Crystal  Space group  Theory  Result
Fe2Rh9Zn  P4/mmm, No. 123  ML-r²SCAN  resistivity times mean free path along worst axis 13.2 ×10⁻¹⁶ Ω m²
AlV10Sn10Bi  F-43m, No. 216  ML-r²SCAN  elastic constant (C12) 44 GPa
Pt2VN6  P42/mnm  ML-r²SCAN  absorption of a small sphere in water (400 to 700 nm) 13.3 μm²/μm³
Al6In6SnHg4Mo4  R-3m  ML-r²SCAN  reflectance (650 nm) 52.9 %